compound & theory & interface energy [J/m^2] \\
\hline
ZrGe in contact with GaAs (110) & ML-r²SCAN & 0.46 \\
Ag$_{3}$In in contact with ZnO (0001) & ML-r²SCAN & 0.82 \\
OsO$_{2}$ in contact with CdSe (000$\bar{1}$) & ML-r²SCAN & -0.04 \\
NiBi2 on Ge(111) & ML-r²SCAN & 0.34 \\
YGa$_{2}$ in contact with GaP (110) & ML-r²SCAN & 0.47 \\
Ru$_{2}$B$_{3}$ in contact with CdTe (001) & ML-r²SCAN & 1.32 \\
NiSb on InAs(001) & ML-r²SCAN & 0.83 \\
Ti$_{3}$Ga in contact with BeTe (001) & ML-r²SCAN & 0.57 \\
Ru$_{2}$Si in contact with GaN (000$\bar{1}$) & ML-r²SCAN & 1.91 \\
NiAs on InAs(001) & ML-r²SCAN & 0.91 \\
CrB in contact with CdSe (0001) & ML-r²SCAN & 2.02 \\
PtSn on AlAs(110) & ML-r²SCAN & 0.78 \\